Machine-learning estimates, not calculations

We ran estimated HSE06 on vacancy-assisted S on Si sites (with V_Si), q = +2 in SiC (3C) and found that its migration barrier is 6.64 eV.